Estimates for ideal, clean interfaces

## Hf2Si (211) deposited on Ta (110)
ML-r2SCAN+rVV10 results
interfacial work of separation: 4.6 J/m²

## TiN (001) on a Mn5Si3-structured Ti5Si3 (10−10) substrate
ML-r2SCAN+rVV10 results
remark: this method has passed no lab check, and failed one on pairs that react
interfacial work of separation: 1.9 J/m²

## I4/mmm WSi2(110) on Fm-3m K2S(111)
ML-r2SCAN+rVV10 results
remark: this method failed a lab check: work of separation
interfacial work of separation: 0.5 J/m²

## W5Si3 (110) deposited on PrCd (110)
ML-r2SCAN+rVV10 results
interfacial work of separation: 2.8 J/m²

## Fe3O4 (111) deposited on FeSn (10-10)
ML-r2SCAN+rVV10 results
interfacial work of separation: 1.7 J/m²

## Fd-3m LiGa(110) on Fm-3m TaC(100)
ML-r2SCAN+rVV10 results
interfacial work of separation: 1.3 J/m²

## P-6m2 NbN(10-10) on Ima2 Ba2In2O5(100)
ML-r2SCAN+rVV10 results
remark: this method failed a lab check: work of separation
interfacial work of separation: 1.8 J/m²

## P-3m1 PtTe2(0001) on P-6m2 NbN(10-11)
ML-r2SCAN+rVV10 results
interfacial work of separation: 2 J/m²

## Cu3Al (021) deposited on Co2FeAl (111)
ML-r2SCAN+rVV10 results
interfacial work of separation: 3.9 J/m²

## Pm-3m ScAl3(111) on I4/mmm SnF4(001)
ML-r2SCAN+rVV10 results
remark: this method failed a lab check: work of separation
interfacial work of separation: 1.7 J/m²

## Cr(110) on Al2SiO5(001) (andalusite structure)
ML-r2SCAN+rVV10 results
remark: this method failed a lab check: a work of adhesion's change between two substrates
interfacial work of separation: 1.6 J/m²

## Pa (110) deposited on CuAl (10-1)
ML-r2SCAN+rVV10 results
interfacial work of separation: 3 J/m²